Surrogate-model predictions

When the cubic Mo(110)/monoclinic ZrSe3(001) interface is calculated with estimated r2SCAN+rVV10 (remark: this method failed a lab check: work of separation), the work of separation (WoS) is 2.16 J/m^2.
We ran estimated r2SCAN+rVV10 on the cubic V(110)/hexagonal ZrTe(11-20) interface and found that its work of separation (WoS) is 2.79 J/m^2.
When the tetragonal Pt2Si(112)/cubic SrTl(110) interface is calculated with estimated r2SCAN+rVV10, the work of separation (WoS) is 2.72 J/m^2.
We ran estimated r2SCAN+rVV10 on Pd(001) in contact with rutile-type TiO2(100) (remark: this method failed a lab check: a work of adhesion's change between two substrates) and found that its interfacial cleavage energy is 0.91 J/m^2.
We ran estimated r2SCAN+rVV10 on the tetragonal Nb5Si3(101)/orthorhombic InGaN2(010) [wurtzite (10-10)] interface (remark: this method failed a lab check: work of separation) and found that its work of separation (WoS) is 3.1 J/m^2.
We ran estimated r2SCAN+rVV10 on Pnma CsPbBr3(010) on Pna21 MgGeN2(010) and found that its work of separation (WoS) is 0.67 J/m^2.
We ran estimated r2SCAN+rVV10 on the cubic Nb3Sn(111)/cubic C(111) interface (remark: this method failed a lab check: work of separation) and found that its work of separation (WoS) is 4.9 J/m^2.
We ran estimated r2SCAN+rVV10 on the cubic Ba3SnO(110)/cubic GaAs(110) interface (remark: this method failed a lab check: work of separation) and found that its work of separation (WoS) is 0.96 J/m^2.
We ran estimated r2SCAN+rVV10 on the orthorhombic NbB(010)/orthorhombic ZnCl2(110) interface (remark: this method failed a lab check: work of separation) and found that its work of separation (WoS) is 1.57 J/m^2.
We ran estimated r2SCAN+rVV10 on R-3m Y2C(10-14) on P4/mbm RbAlF4(001) (remark: this method failed a lab check: work of separation) and found that its work of separation (WoS) is 0.18 J/m^2.
We ran estimated r2SCAN+rVV10 on I4/mmm Sr2ZnN2(001) on Pa-3 FeS2(100) and found that its work of separation (WoS) is 0.84 J/m^2.
When the cubic Cu(100)/cubic CoGa(111) interface is calculated with estimated r2SCAN+rVV10, the work of separation (WoS) is 3.34 J/m^2.
We ran estimated r2SCAN+rVV10 on the hexagonal YSi2(10-11)/cubic TiIr3(100) interface and found that its work of separation (WoS) is 4.6 J/m^2.
When the hexagonal Ru2B3(10-10)/tetragonal ZrH2(101) interface is calculated with estimated r2SCAN+rVV10, the work of separation (WoS) is 3.65 J/m^2.
When Im-3m W(110) on P-4m2 Ga2AsP(100) [zincblende (110)] is calculated with estimated r2SCAN+rVV10 (remark: this method failed a lab check: work of separation), the work of separation (WoS) is 3.02 J/m^2.
We ran estimated r2SCAN+rVV10 on the tetragonal ZnSnAs2(110)/tetragonal Pr2O2Te(103) interface and found that its work of separation (WoS) is 0.76 J/m^2.